Cd1.2325Sr0.2175In1.1Sn0.45O4 has an ML-estimated static dielectric constant of 17 at room temperature.
The reference value for the ML-estimated static dielectric constant of CdAs2Se6 is 16.2.
CaLa6O10 (P2_1/c) has an ML-estimated static dielectric constant of 25.0 at room temperature.
By comparison, the ML-estimated static dielectric constant of Pt0.94Ru0.06O2 is 11.7.